Estimated by a model fitted to DFT

At the ML-estimated HSE06 level, the Crᵢ–Ca_Zr pair in monoclinic zirconium oxide (P2₁/c) shows a binding energy (positive if they attract) (Fermi level at the conduction band's bottom) of -0.03 eV.

At the ML-predicted HSE06 level, the Te_O–Nb_Mg pair in magnesia (MgO) shows a binding energy (positive if they attract) (Nb_Mg(0) + Te_O(0) → Nb_Mg–Te_O(0)) of 0.7 eV.

At the ML-HSE06 level, Al on Ga's site next to Ca on In's site in InGaZnO4 (P2/m) (an ordered alloy) shows a binding energy (positive if they attract) (between neutral defects) of 0 eV.

At the ML-HSE06 level, the Cuᵢ–Re_Si pair in hafnium orthosilicate (HfSiO₄) (I4₁/amd) shows a binding energy (positive if they attract) (Re_Si(-1) + Cu_i(+1) → Re_Si–Cu_i(0)) of 1.53 eV.

At the surrogate HSE06 level, the Feᵢ–Crᵢ pair in carbon (C) (Fd3̄m) shows a binding energy (positive if they attract) (Cr_i(+1) + Fe_i(+1) → Cr_i–Fe_i(+2)) of 0.58 eV.

According to estimated HSE06, the Coᵢ–Se_P pair in indium(III) phosphide (InP) has a binding energy (positive if they attract) (Se_P(+1) + Co_i(+1) → Se_P–Co_i(+2)) of -0.36 eV.

At the surrogate HSE06 level, the Cuᵢ–Cl_O pair in sinoite (disilicon dinitride oxide) shows a binding energy (positive if they attract) (Cl_O(-1) + Cu_i(-1) → Cl_O–Cu_i(-2)) of -0.13 eV.

According to estimated HSE06, Be on B's site next to interstitial Mn in h-BN (P63/mmc) has a binding energy (positive if they attract) (between neutral defects) of 5.21 eV.